Machine-learning estimates, not calculations

## 4H-CSi, Mo on the Si site paired with a vacant C site
ML-predicted HSE06 results
complex binding energy (Fermi energy at the conduction band edge, positive if bound): 3.19 eV